Machine-learning estimates, not calculations

Compound  Symmetry  System  Functional  Migration barrier [eV]
wurtzite zinc monoxide  -  $\mathrm{N_{i}}$ diffusion, charge state +3  ML-r2SCAN  1.37
zinc-blende gallium(III) antimonide  -  $\mathrm{B_{i}}$ diffusion, charge state +3  estimated r2SCAN  0.76
Ga2O3  C2/m  Nb migration by the vacancy mechanism, β-phase, on Ga's site, paired with a vacancy of Ga, charge -3  ML-HSE06  2.51
zinc-blende ZnTe  -  $\mathrm{H_{i}}$ diffusion, charge state -1  ML-predicted r2SCAN  0.84